Values estimated by a neural network for known or invented materials.

## Cd3AsI3 in Pm
ML-r2SCAN+rVV10 shifted to the HSE06 gap results
refractive index at 589 nm: 2.59